Surrogate-model predictions

Calculations on the monoclinic HfS3(001)/cubic LuNiSb(110) interface with ML-estimated r2SCAN+rVV10 yield a work of separation of 1.2 J/m^2.